Machine-learning estimates, not calculations

## zincblende indium(III) phosphide (F4̄3m, no. 216), O substitutional on P next to a W substitutional on In (OP–WIn)
ML-HSE06 hybrid DFT results
remark: shallow levels aren't counted
charge-state transition level (+/0) referenced to the VBM: 1.03 eV

## zincblende cadmium(II) telluride (F4̄3m, no. 216), Nᵢ diffusion, +1 charge state
estimated HSE06 hybrid DFT results
migration barrier: 0.98 eV

## β-trisilicon tetranitride (P6₃/m, no. 176), B substitutional on Si next to a Mn interstitial (B_{Si}–Mnᵢ)
ML-predicted HSE06 hybrid DFT results
remark: shallow levels aren't counted
charge-state transition level (2+/+) referenced to the VBM: 0.88 eV

## wurtzite AlN (P63mc), vacancy of N next to interstitial Ni
estimated HSE06 hybrid DFT results
pair binding energy for (V_{N}-Niᵢ)′′ formed from V_{N}′′ + Niᵢ× (isolated defects minus complex): 2.19 eV

## anatase TiO2 (I41/amd), As on Ti's site next to interstitial Na
ML-estimated HSE06 hybrid DFT results
pair binding energy for neutral pair from neutral constituents (isolated defects minus complex): 0.8 eV

## cubic Sc2O3 (Ia-3), K on Sc's site next to interstitial N
ML-estimated HSE06 hybrid DFT results
pair binding energy for neutral pair from neutral constituents (isolated defects minus complex): 3.41 eV

## Cu₂O (dicopper oxide) (Pn3̄m, no. 224), C substitutional on O next to a C substitutional on O (CO–CO)
ML-estimated HSE06 hybrid DFT results
remark: shallow levels aren't counted
charge-state transition level (2+/+) referenced to the VBM: 0.06 eV

## c-indium sesquioxide, Si substitutional on In next to a Cr interstitial (Si_{In}–Crᵢ)
ML-HSE06 hybrid DFT results
pair binding energy for neutral pair from neutral constituents (isolated defects minus complex): 0.84 eV

## 3C-carborundum (F4̄3m, no. 216), V_{C}-mediated Co_{C} diffusion, +3 charge state
estimated r2SCAN meta-GGA results
migration barrier: 6.38 eV

## quartz (silicon dioxide) (P3₂21, no. 154), P substitutional on Si next to a Sc substitutional on Si (PSi–ScSi)
estimated HSE06 hybrid DFT results
pair binding energy for neutral pair from neutral constituents (isolated defects minus complex): 6.52 eV

## monoclinic zirconium oxide (P2₁/c, no. 14), Mnᵢ diffusion, +1 charge state
ML-predicted r2SCAN meta-GGA results
migration barrier: 2.86 eV

## h-BN (P63/mmc), F on N's site next to a vacancy of B
surrogate HSE06 hybrid DFT results
remark: shallow levels aren't counted
charge-state transition level (-/2-) under the CBM: 0.92 eV